Formula & Symmetry & System & Functional & Remark & Result \\
\hline
Mn$_2$O$_5$S & C2/m & - & ML-r2SCAN and HSE06 & - & high-frequency relative permittivity 2.98 \\
Ge$_8$S$_7$Se & R3m & - & ML-r2SCAN and r2SCAN+rVV10 & - & static ε$_r$ 17.3 \\
Sn$_2$CaSrO$_6$ & Pmc2$_1$ & T = 300 K & ML-r2SCAN & - & k$_L$ (no isotope scattering) 4.8 W/m·K \\
Tl2CuPuCl6 & P-3m1 & - & ML-r2SCAN+U+rVV10 & - & hole effective mass 14.1 m_e \\
Co$_2$AuPdS$_4$ & P$\bar{3}$m1 & - & ML-r2SCAN & - & formation energy per atom -0.45 eV atom⁻¹ \\
WS$_2$ monolayer contacted by Ru(10$\bar{1}$0) & - & - & ML-r2SCAN+rVV10 with HSE06 band edges & this method failed a lab check & n-type barrier height 0.87 eV \\
V$_6$O$_{13}$ & Cm & - & ML-r2SCAN+U & - & intraband plasma frequency 0.95 eV \\
trigonal BeF$_2$(10$\bar{1}$1) grown on orthorhombic CaZrO$_3$(010), fit 2 & - & - & ML-r2SCAN+rVV10 with HSE06 band edges & - & ΔE$_v$ (BeF$_2$ relative to CaZrO$_3$) -3.77 eV \\
amorphous SiO$_2$/HfO$_2$ with a mixed-oxide dipole layer (50% Dy, 50% Eu) & - & - & ML-r2SCAN & a learned potential made the glass; this method failed a lab check; the HfO2 is largely crystalline & ΔV$_{th}$ -0.412 V \\
Ni$_9$GaLaP$_5$ & Pc & - & ML-r2SCAN & - & formation energy per atom -0.67 eV atom⁻¹ \\
Be$_2$Li$_2$O$_3$(011) surface & C2/c & - & ML-r2SCAN & - & ionization energy 5.28 eV \\
cubic RbCl(100) grown on monoclinic BiVO$_4$(010) & - & - & ML-r2SCAN+rVV10 with HSE06 band edges & - & ΔE$_v$ (RbCl relative to BiVO$_4$) -0.39 eV \\